These notes report only estimates from a machine-learned model of what the named methods would give, not calculations or measurements. Some random noise has been added.

Here the binding energy (positive if they attract) (between neutral defects) for iron in an interstitial position complexed with an aluminum dopant on a silicon site in zinc-blende SiGe (modeled as an ordered alloy) is given by estimated HSE06 as 1.6 eV.
When the complex formed by a Be dopant on a Ge site and an Al dopant on a Si site in zincblende Si0.5Ge0.5 (ordered alloy) is treated with estimated HSE06, the complex binding energy for neutral defects (energy cost of separating the pair) is 0.02 eV.
For the trap binding energy (last interstitial only, all species neutral, positive if trapped) for the vacancy-dopant cluster B4V in Si after capturing an extra H atom between lattice sites, the estimated HSE06 value is about 2.6 eV.
As for Nb in an interstitial position complexed with Ru in an interstitial position in zincblende SiGe (an ordered alloy), the binding energy (positive if they attract) (between neutral defects) with estimated HSE06 comes out at 0.98 eV.
Based on estimated HSE06, the incremental binding energy (separate cluster and interstitial minus the combined complex, all neutral) for the CV complex in α-germanium after capturing interstitial Pt is estimated at 4.3 eV.
Evaluating the pair binding energy (neutral defects, energy cost of separating the pair) for Ba on Si's site next to Sc on Ge's site in zinc-blende SiGe (F-43m, an ordered alloy) with estimated HSE06 gives about 2.7 eV.
Estimated HSE06 | Ag on Si's site next to interstitial S in diamond cubic Si (Fd-3m) | pairing energy (neutral defects, isolated defects minus complex) | about 1.76 eV
For a single W interstitial attached to a vacancy whose nearest neighbours include two N in Si (remark: all defects neutral), the binding energy of the added interstitial at the estimated HSE06 level of theory is about 2.1 eV.
The entry for interstitial Hf next to interstitial O in zinc-blende SiGe (F-43m, an ordered alloy) records the estimated HSE06 Eb (energy released on pairing) for neutral pair from neutral constituents as 1.3 eV.
Using estimated HSE06, we find that the binding energy of the complex for neutral pair from neutral constituents (positive if bound) for As on Ge's site next to vanadium on Ge's site in diamond-cubic Ge (Fd-3m) is about 0.7 eV.
Note on a vacancy whose nearest neighbours include one As and three Zn in diamond cubic Si (Fd-3m): total association energy (energy released when the vacancy and all dopants come together, all species neutral) with estimated HSE06 is 7.5 eV.
